Estimates for ideal, clean interfaces

{"compound": "cubic YbHg(111) deposited on cubic MgPd(100)", "method": "surrogate r²SCAN+rVV10", "work of separation [J m⁻²]": 2.73}
{"compound": "In(101)/Ta2C(01−12)", "method": "surrogate r²SCAN+rVV10", "remark": "this method has passed no lab check, and failed one on pairs that react", "work of separation [J m⁻²]": 2.76}
{"compound": "Cmcm ZrSi2(021) on Pm-3m YbHg(110)", "method": "surrogate r²SCAN+rVV10", "work of separation [J m⁻²]": 2.11}
{"compound": "TiSi2(021) (Cmcm) deposited on cubic Cu(110)", "method": "surrogate r²SCAN+rVV10", "work of separation [J m⁻²]": 2.88}
{"compound": "Au(001) on PtSi(111) (MnP structure)", "method": "surrogate r²SCAN+rVV10", "remark": "this method has passed no lab check, and failed one on pairs that react", "work of separation [J m⁻²]": 2.35}
{"compound": "cubic Cu(110) deposited on tetragonal ZrH2(112)", "method": "surrogate r²SCAN+rVV10", "work of separation [J m⁻²]": 2.47}
{"compound": "orthorhombic YGe3(010) deposited on cubic AcH2(110)", "method": "surrogate r²SCAN+rVV10", "work of separation [J m⁻²]": 1.73}
{"compound": "cubic Ta(111) deposited on cubic AlP(111)A", "method": "surrogate r²SCAN+rVV10", "remark": "this method failed a lab check: work of separation", "work of separation [J m⁻²]": 3.78}
{"compound": "Pm-3m ScPt3(110) on Fm-3m Yb(111)", "method": "surrogate r²SCAN+rVV10", "work of separation [J m⁻²]": 4.07}
{"compound": "rhombohedral Mo3Te4(10-11) deposited on rhombohedral Ga2O3(01-12)", "method": "surrogate r²SCAN+rVV10", "remark": "this method failed a lab check: work of separation", "work of separation [J m⁻²]": 0.7}
{"compound": "orthorhombic Pd7Se4(110) deposited on tetragonal Pa(110)", "method": "surrogate r²SCAN+rVV10", "work of separation [J m⁻²]": 3.88}
{"compound": "cubic Ti3AlC(111) deposited on orthorhombic ZnCl2(110)", "method": "surrogate r²SCAN+rVV10", "remark": "this method failed a lab check: work of separation", "work of separation [J m⁻²]": 1.6}
{"compound": "hexagonal Ru(0001) deposited on cubic HfW2(111)", "method": "surrogate r²SCAN+rVV10", "work of separation [J m⁻²]": 5.98}
{"compound": "hexagonal ZrTe(11-20) deposited on cubic InTe(111)", "method": "surrogate r²SCAN+rVV10", "work of separation [J m⁻²]": 1.19}
{"compound": "Pbcn W2C(101) on Fm-3m ZrO2(111)", "method": "surrogate r²SCAN+rVV10", "remark": "this method failed a lab check: work of separation", "work of separation [J m⁻²]": 1.98}
{"compound": "Ir(111)/SnO2(100)", "method": "surrogate r²SCAN+rVV10", "remark": "this method failed a lab check: a work of adhesion's change between two substrates", "work of separation [J m⁻²]": 1.58}
{"compound": "cubic AlP(110) deposited on rhombohedral GaGeTe(0001)", "method": "surrogate r²SCAN+rVV10", "work of separation [J m⁻²]": 0.21}
{"compound": "tetragonal Hf2Si(001) deposited on cubic PrMg(111)", "method": "surrogate r²SCAN+rVV10", "work of separation [J m⁻²]": 2.64}
{"compound": "tetragonal PdSe(001) deposited on cubic PbTiO3(110)", "method": "surrogate r²SCAN+rVV10", "work of separation [J m⁻²]": 0.72}
{"compound": "Ti(0001)/CaZrO3(001)", "method": "surrogate r²SCAN+rVV10", "remark": "this method failed a lab check: a work of adhesion's change between two substrates", "work of separation [J m⁻²]": 2.49}
{"compound": "Fm-3m Al(111) on P-3m1 Ac2O3(0001)", "method": "surrogate r²SCAN+rVV10", "remark": "this method failed a lab check: work of separation", "work of separation [J m⁻²]": 1.14}
{"compound": "Ca(001) on SiO2(110) (rutile structure)", "method": "surrogate r²SCAN+rVV10", "remark": "this method failed a lab check: a work of adhesion's change between two substrates", "work of separation [J m⁻²]": 1.37}
{"compound": "hexagonal Sc5Si3(0001) deposited on tetragonal TaAs(103)", "method": "surrogate r²SCAN+rVV10", "work of separation [J m⁻²]": 2.28}
{"compound": "orthorhombic Ta5B6(111) deposited on cubic Ag(100)", "method": "surrogate r²SCAN+rVV10", "work of separation [J m⁻²]": 2.46}